In place of calculations or measurements, all entries below give a machine-learned model's estimate of what the named method would yield. Some random noise has been added.

For a pair made of the nitrogen interstitial and a magnesium-for-silicon substitution (N_i–Mg_Si) in zincblende Si0.5Ge0.5 (an ordered alloy), the surrogate HSE06 binding energy of the complex for neutral pair from neutral constituents (> 0 is attractive) is 1.43 eV.
In the surrogate HSE06 description of the tungsten interstitial paired with a vanadium-for-germanium substitution in zinc-blende Si0.5Ge0.5 (ordered alloy phase), the binding energy (positive if they attract) (between neutral defects) is 1.49 eV.
Checked the surrogate HSE06 Eb for neutral defects (> 0 is attractive) for an Al_Si-Zr_Si pair in diamond cubic silicon and got 0.6 eV.
Surrogate HSE06 puts the binding energy Eb for neutral defects (energy cost of separating the pair) for substitutional Ti complexed with substitutional Na in diamond-cubic Ge (Fd3̄m, No. 227) at 2.17 eV.
As for diamond cubic Si (Fd-3m) containing an extra Ti atom between lattice sites attached to a cluster of four Ge substituted next to a vacancy, the interstitial detachment energy (cost of moving the added interstitial far from the cluster, all species neutral) with surrogate HSE06 comes out at 2.93 eV.
The value we adopt for the surrogate HSE06 total vacancy-dopant binding energy of a monovacancy with one Sn and three Zn substituted in its first shell in diamond cubic Si (Fd-3m) (remark: all defects neutral) is 6.6 eV.
Next is the vacancy-centred SnNV cluster in diamond cubic Si (Fd-3m), where surrogate HSE06 puts the total complex binding energy (summed formation energies of the neutral constituents minus that of the neutral cluster) at about 3.7 eV.
The surrogate HSE06 binding energy (positive if they attract) (between neutral defects) for an interstitial fluorine atom next to an interstitial sodium atom in α-Ge is about 1.14 eV.
